bilayer GaYSe4; ML-r2SCAN+rVV10 (remark: this method failed a lab check); separation work 0.30 J m-2
Mn1 O6 Pb1 Te1 (P312, #149); ML-r2SCAN, quasi-harmonic to first order; average linear CTE at 300 K (r2SCAN) 6 ppm/K
β-(AlxIn1−x)2O3 (x = 0.75)/β-AlInxGa1−xO3 (x = 0.25) heterojunction grown on β-Al1.5Ga0.5O3(010); an ML model of a dielectric-dependent hybrid + SOC (remark: this method failed a lab check); valence band offset Ev(β-Al1.5In0.5O3) − Ev(β-AlIn0.25Ga0.75O3) -0.1 eV
P63/mmc Ru(10-10) on Im-3 IrP3(110); ML-r2SCAN+rVV10 with HSE06 band edges (remark: this method failed a lab check); n-type barrier height 1.0 eV
Cr3 Sc2 Te10 Tl5 (P2/m, #10); ML-HSE06; predicted band-gap energy 0.0 eV
In0.25Al0.625Ga0.125As0.25P0.75/InxAl1−xAs (x = 0.25) heterojunction grown on InP(001); ML-HSE06 + SOC (remark: this method failed a lab check); conduction band offset Ec(In0.25Al0.75As) − Ec(In0.25Al0.625Ga0.125As0.25P0.75) 0.3 eV
C6 Hf5 Zr1 (C2/m, #12); ML-r²SCAN; rigidity modulus 194 GPa
Ga2 I4 K1 Tl1 (P2/m, #10); ML-r2SCAN+rVV10; predicted band-gap energy 2.1 eV
a-SiO2/a-HfO2 interface with Gd–Na oxide interlayer (cation ratio 50:50); ML-r²SCAN (remark: a learned potential made the glass; this method failed a lab check; the HfO2 is largely crystalline); threshold voltage shift ΔVth -1.10 V
NbNiCu (P6/mmm); ML-r²SCAN; Drude plasma energy ħΩ_p 5.5 eV
4H-SiC(0001) covered by HfW2; ML-r2SCAN with HSE06 band edges (remark: this method failed a lab check); n-type barrier height 1.1 eV
Ca2Ti3O8 (C2/m), Ca vacancy, in the growth that favours it most; ML-r2SCAN with HSE06 band edges (remark: further charges may be stable); defect formation energy at mid-gap 2.0 eV
Nb1 O4 Ti1 (I4_1md, #109), (110) face; ML-r²SCAN; hydrogen adsorption energy calculated with the r²SCAN functional 0.3 eV
Al2 Ba1 O14 Ta4 (P-1, #2), Ge substitutional on Al (GeAl); ML-HSE06 (remark: further charges may be stable); (0/−1) thermodynamic transition level above the valence band edge 4.7 eV
La2SiO3S2 (I4/m); ML-r²SCAN; rigidity modulus 45 GPa
silver(II) fluorosulfate (P-1, #2); ML-r2SCAN+rVV10; mh* 5 m_0
ZrNp4N3 (R-3m), (01-15) surface; ML-r²SCAN; surface energy σ 1.4 J m-2
Bi1 Ga3 Pb2 S8 (P3m1, #156); ML-r²SCAN; static dielectric constant 28
Rb2Se2 (P-62m), interstitial H; ML-r2SCAN+rVV10 with HSE06 band edges (remark: further charges may be stable); (0/−1) thermodynamic transition level above the valence band edge 0.9 eV
Co1 S2 Sb1 (R-3m, #166); ML-r²SCAN; rigidity modulus 35 GPa
Ca3 O9 Si2 Zr1 (P2_1/c, #14), Br substitutional on O (BrO); ML-r2SCAN with HSE06 band edges (remark: further charges may be stable); (+1/0) thermodynamic transition level above the valence band edge 5.1 eV
Al2 Ga4 Ni1 Y1 (R-3m, #166); ML-r²SCAN; E_form -0.4 eV per atom
MnGe2I6 (P-31m); ML-HSE06; predicted band-gap energy 3.0 eV
PbSi3 on amorphous HfO2; ML-r²SCAN (remark: a learned potential made the glass; this method failed a lab check); effective work function 4.0 eV